Neural-network predictions (not calculations).

We ran ML-PBE0 on ordered SrHf0.25Ti0.75SiO5 (P-1, No. 2) and found that its ε_∞ is 3.50.
We ran ML-HSE06 on GaTiSbO6 (P4_2nm, No. 102) and found that its ε_∞ is 4.53.
We ran ML-r2SCAN+U and HSE06 on ZnFe2H6 (C2/m, No. 12) and found that its ε_∞ is 6.05.
When H4C21S3Br3F8 (C2, No. 5) is calculated with ML-r2SCAN, the electronic part of the relative permittivity at the r²SCAN level is 3.71.
When Mg2NiIrO6 (R3, No. 146) is calculated with ML-r2SCAN, the ε_∞ is 9.6.
We ran ML-r2SCAN+rVV10 and HSE06 on copper(II) bromide (C2/m, No. 12) and found that its ε_∞ is 4.85.
We ran ML-HSE06 on germanium difluoride (P2_12_12_1, No. 19) and found that its ε_∞ is 2.87.
When GdCrTeO6 (P-31c) is calculated with ML-HSE06, the ε_∞ is 3.83.
We ran ML-r2SCAN on Fr2AmTe3O12 (Cm, No. 8) and found that its electronic part of the relative permittivity at the r²SCAN level is 4.27.
When Na2Mg2NiH8 (Pbam, No. 55) is calculated with ML-HSE06, the ε_∞ is 3.94.
When KCeAgSe3 (P2_1/m, No. 11) is calculated with ML-HSE06, the ε_∞ is 6.41.
When Cs2GeTe3 (C2/m) is calculated with ML-HSE06, the ε_∞ is 4.75.